Estimates, from a fitted model

For each compound: ML-estimated refractive index; ML-estimated Debye temperature [K]; ML-estimated band gap [electronvolts]; ML-estimated volume per atom [Å^3]
CuNb2F12 is 1.51, 257, 3.70, 13.80
CaSi2Ga2O8 is 1.64, 462, 6.09, 13.21
RbGaHBrCl2 is 1.70, 141, 4.89, 27.7
RbDySe2 is 2.33, 220, 3.05, 30.2
HS0.94Te0.06O0.43 is 1.94, 230, 2.74, 14.81
Cs2CuNiBr3Cl3 is 1.87, 139, 1.73, 28.5
Co3ReO8 is 2.74, 521, 0.87, 9.69
YFeMo3O12 is 2.00, 367, 2.25, 14.95
AlSe is 2.66, 243, 2.32, 24.3
Rb3NaFeCl6 is 1.59, 203, 3.19, 28.1
Zn2CuHf2O7 is 2.06, 412, 2.88, 11.47
Bi2Sn2O7 is 2.34, 406, 2.85, 13.36
HgN2H8F4 is 1.51, 248, 4.63, 9.39
Ca3(VTe4)2 is 3.24, 169, 0.39, 29.4
Li2Mg(CO3)2 is 1.62, 600, 6.85, 9.30
Tb2Bi4O9 is 2.35, 281, 2.69, 15.98